Estimates only: a machine-learned model predicted what each named method would give, and no value below is a calculation or measurement. Some random noise has been added.

Property: binding energy E_b (neutral defects, isolated defects minus complex); system: selenium incorporated on the carbon sublattice neighboring sulfur in an interstitial position in 4H-silicon carbide; ML-hybrid DFT (HSE06) value: 2.2 eV.
Within the ML-hybrid DFT (HSE06) approximation, the binding energy (separated minus paired, all defects neutral) for a pair of adjacent defects in single-layer WSe2 comprising P at a site normally held by Se and an adsorbed Mn atom takes the value 1.8 eV.
At the ML-hybrid DFT (HSE06) level, the pairing energy for neutral pair from neutral constituents (isolated defects minus complex) for the complex formed by a sodium interstitial defect and a carbon-on-oxygen substitution (Na_i–C_O) in cassiterite (tin dioxide) is about 1.72 eV.
Modelling a S$_\text{i}$-O$_\text{i}$ pair in hexagonal BN with ML-hybrid DFT (HSE06), one finds that the pairing energy (neutral pair from neutral constituents, positive if bound) is 2.4 eV.
In ML-hybrid DFT (HSE06), the binding energy of the complex for neutral defects (> 0 is attractive) associated with Zn on Mo's site next to interstitial Mo in 2H-MoS2 (P63/mmc) is about 1.9 eV.
Note that the ML-hybrid DFT (HSE06) binding energy (positive if they attract) (between neutral defects) for a complex of interstitial B and Au substituting for Si in quartz (SiO2) (P3_221) is 8.8 eV.
The ML-hybrid DFT (HSE06) binding energy (positive if they attract) (between neutral defects) for Nb on Si's site next to interstitial Cu in Si2N2O (Cmc21) is 1.2 eV.
Within the ML-hybrid DFT (HSE06) approximation, the complex binding energy (positive = bound) for neutral defects for a vacancy of Si next to interstitial Na in α-quartz SiO2 (P3221) takes the value 5.33 eV.
Turning to the 1NN complex of an extra Sc atom on the monolayer with Zn on the W sublattice in single-layer WSe2, the ML-hybrid DFT (HSE06) pair stabilization energy (energy saved by combining two neutral defects into a neutral complex) amounts to about 4.4 eV.
The ML-hybrid DFT (HSE06) data give the binding energy (positive = bound) for neutral pair from neutral constituents for As-site Sb next to As-site N in cubic GaAs as 0.4 eV.
System: H on O's site next to interstitial S in alpha-SnO (P4/nmm); functional: ML-hybrid DFT (HSE06); binding energy Eb (neutral pair from neutral constituents, energy cost of separating the pair): 0.8 eV.
The entry for a complex of La-site Ag and O-site Se in rhombohedral LaAlO3 records the ML-hybrid DFT (HSE06) pair binding energy (neutral pair from neutral constituents, positive = bound) as 1.4 eV.
In ML-hybrid DFT (HSE06), the binding energy (neutral pair relative to its separate neutral parts, positive if bound) associated with Sc on the W sublattice next to an added N atom on top of the layer in single-layer WS2 is 0.4 eV.
ML-hybrid DFT (HSE06) binding energy for neutral defects (positive if bound) for a Cl dopant on an O site complexed with an As dopant on a Si site (Cl_O–As_Si) in zircon-type ZrSiO4: 0.9 eV.
This section concerns substitutional selenium on the oxygen site paired with interstitial molybdenum (Se_O–Mo_i) in rutile SnO2, whose pairing energy (neutral defects, positive if bound) in ML-hybrid DFT (HSE06) is about 0.32 eV.
The ML-hybrid DFT (HSE06) prediction for the pair binding energy (neutral defects, isolated defects minus complex) of a Fe–vacancy defect pair (Fe$_\text{i}$–Vac$_\text{Ga}$) in zinc blende gallium(III) arsenide is 4.2 eV.
